Estimates, from a fitted model

For each compound: ML-estimated energy gap [eV]; ML-estimated heat of formation [eV/atom]; ML-estimated static dielectric constant; ML-estimated melting temperature [kelvin]
Rh0.9Ir0.1I3 = 1.10 -0.32 7.4 768
CeCuS4 = 1.36 -1.20 14.7 1224
Ga₂MnPb₂S₄Se₃ = 1.76 -0.69 18.1 1095
CeNb₂Tl₂S₇ = 1.09 -1.19 35.6 1321
Li₉Mn₃N₁₃Si₃Sr₃ = 2.06 -0.92 14.6 1468
Ba₂CoCu₂(SeO)₂ = 1.66 -1.53 16.6 1461
ZnAl₀.₅₇Ga₁.₄₃O₄ = 4.96 -2.45 9.7 2025
Ba₅Co₄O₂₁Yb₈ = 2.97 -3.01 19.7 2028